Surrogate-model predictions

Task: estimate the estimated r2SCAN+rVV10 result for an I-42d AgGaTe2(110)/R-3m RbNdS2(10-14) junction.
Answer: work of separation 0.4 J/m²

Q: What does estimated r2SCAN+rVV10 give for a P4_2/mnm RuO2(110)/Im-3m Nb(110) junction?
A: The work of separation is 4.7 J/m².

Task: estimate the estimated r2SCAN+rVV10 result for a Fm-3m LaSb(100)/I4_1md TaP(001) junction.
Answer: work of separation 2.9 J/m²

Q: What does estimated r2SCAN+rVV10 give for a Fm-3m ZrC(100)/Pm-3m PrMg(110) junction?
A: The work of separation is 2.1 J/m².

Task: estimate the estimated r2SCAN+rVV10 result for the OsO2(110)–Be(0001) interface (remark: this method has passed no lab check, and failed one on pairs that react).
Answer: work of separation 3.2 J/m²

Task: estimate the estimated r2SCAN+rVV10 result for a P2_1/m HfTe3(001)/Pnnm OsP2(010) junction (remark: this method failed a lab check: work of separation).
Answer: work of separation 0.7 J/m²

Q: What does estimated r2SCAN+rVV10 give for Fm-3m Pd(100) on R-3m SrNiF6(11-20) (remark: this method failed a lab check: work of separation)?
A: The work of separation is 1.4 J/m².

Task: estimate the estimated r2SCAN+rVV10 result for Sn(100) on Mo2C(111) (ζ-Fe2N structure) (remark: this method has passed no lab check, and failed one on pairs that react).
Answer: work of separation 2.5 J/m²

Task: estimate the estimated r2SCAN+rVV10 result for a Pm-3m LaMg(111)/P6/mmm YCu5(10-10) junction.
Answer: work of separation 2.5 J/m²

Task: estimate the estimated r2SCAN+rVV10 result for a P4/nmm BaZrN2(001)/Fm-3m GeTe(111) junction.
Answer: work of separation 1.1 J/m²

Task: estimate the estimated r2SCAN+rVV10 result for an I4/mcm Ta2Si(101)/Fm-3m Cu(100) junction.
Answer: work of separation 3.9 J/m²

Task: estimate the estimated r2SCAN+rVV10 result for Pm-3n Nb3Ge(100) on P4/nmm BaHI(001) (remark: this method failed a lab check: work of separation).
Answer: work of separation 0.6 J/m²

Q: What does estimated r2SCAN+rVV10 give for Im-3m Mo(110) on P6322 BaAl2O4(0001) (remark: this method failed a lab check: work of separation)?
A: The work of separation is 1.8 J/m².

Q: What does estimated r2SCAN+rVV10 give for a Pm-3m MgAg(100)/Cmcm VB(111) junction?
A: The work of separation is 2.5 J/m².

Q: What does estimated r2SCAN+rVV10 give for R-3m Ti5Al2C3(0001) on I41md TaP(103)?
A: The work of separation is 4.2 J/m².

Q: What does estimated r2SCAN+rVV10 give for a P-42_1c Pd4Se(100)/Fm-3m LiBr(100) junction (remark: this method failed a lab check: work of separation)?
A: The work of separation is 0.8 J/m².